# Approximate values from a learned model for materials that may not exist (not calculations)

At the ML model of a dielectric-dependent hybrid + SOC level, the β-(InxGa1−x)2O3 (x = 0.25)/β-AlInxGa1−xO3 (x = 0.5) heterojunction on β-Ga2O3(001) (remark: this method failed a lab check) shows a conduction band lineup (second layer measured from the first layer) of 0.46 eV. At the ML model of a dielectric-dependent hybrid + SOC level, the BiYO3/sodium antimonate heterojunction on Ba0.5Pb0.5TiO3(001) (remark: this method failed a lab check) shows a conduction band lineup (second layer measured from the first layer) of -2.40 eV. At the ML model of a dielectric-dependent hybrid + SOC level, the potassium niobate/BiScxLu1−xO3 (x = 0.5) heterojunction on NaSbO3(001) (remark: this method failed a lab check) shows a conduction band lineup (second layer measured from the first layer) of 1.69 eV. According to an ML model of a dielectric-dependent hybrid + SOC, the Ba0.5Pb0.5Hf0.75Ti0.25O3/PbZrxTi1−xO3 (x = 0.25) heterojunction on PbZr0.5Hf0.5O3(001) (remark: this method failed a lab check) has a conduction band lineup (second layer measured from the first layer) of -0.91 eV. According to an ML model of a dielectric-dependent hybrid + SOC, the β-(AlxGa1−x)2O3 (x = 0.375)/β-Al0.5In0.25Ga1.25O3 heterojunction on β-Al0.75Ga1.25O3(010) (remark: this method failed a lab check) has a conduction band lineup (second layer measured from the first layer) of -0.62 eV. At the ML model of a dielectric-dependent hybrid + SOC level, the PbZrxTi1−xO3 (x = 0.75)/potassium tantalate heterojunction on SrSnO3(001) (remark: this method failed a lab check) shows a conduction band lineup (second layer measured from the first layer) of -0.42 eV. According to an ML model of a dielectric-dependent hybrid + SOC, the β-AlGaO3/β-Al0.25In0.25Ga1.5O3 heterojunction on β-Al0.5Ga1.5O3(001) (remark: this method failed a lab check) has a conduction band lineup (second layer measured from the first layer) of -0.96 eV. At the ML model of a dielectric-dependent hybrid + SOC level, NaTa0.5Sb0.5O3/Sr0.5Pb0.5Sn0.75Ge0.25O3 on SrTiO3(001) (remark: this method failed a lab check) shows a conduction band lineup (second layer measured from the first layer) of -1.15 eV.